{"formula": "amorphous As15Ge19Se32S34", "xc": "an ML model of a learned potential", "mass density [g/cm^3]": 3.3}
{"formula": "Sn6Zn7Cs4P10", "sg": "R3c", "case": "(11-20) slab", "xc": "ML-DFT-r2SCAN", "ionization potential (IP) [eV]": 3.6}